1. LaBi7BeSn7Te20 in Cm: ML-r2SCAN+rVV10 E_form -0.35 eV/atom
2. GaAlO2 in R-3m: ML-r2SCAN+rVV10 E_form -2.48 eV/atom
3. Sc3Mn2CoGe3 in Amm2: ML-DFT-r2SCAN E_form -0.68 eV/atom
4. Y11Hf16C28 in R-3m: ML-DFT-r2SCAN E_form -0.72 eV/atom
5. Ge4AsTe5 in Immm: ML-r2SCAN+rVV10 E_form 0.05 eV/atom
6. Mg3TiN3 in P63/mmc: ML-DFT-r2SCAN E_form -1.06 eV/atom
7. Ba4InTaO8 in P4/mmm: ML-DFT-r2SCAN E_form -2.94 eV/atom
8. Sr2SmMgN3 in C2/m: ML-DFT-r2SCAN E_form -0.98 eV/atom